Machine-learning estimates, not calculations

Fm-3m Ni(110) on Im-3m Mo(110); surrogate r2SCAN+rVV10; work of separation 5.08 J/m²
P6/mmm FeSn(0001) with a P63/mmc Ti2AlN(0001) overlayer; surrogate r2SCAN+rVV10; work of separation 4.48 J/m²
P-4m2 CdZnTe2(112) [zincblende (110)] with an Im-3m V(110) overlayer; surrogate r2SCAN+rVV10 (remark: this method failed a lab check: work of separation); work of separation 2.01 J/m²
Pnma BaCu2Se2(001) with a P4/mmm FePd(101) overlayer; surrogate r2SCAN+rVV10 (remark: this method failed a lab check: work of separation); work of separation 2.14 J/m²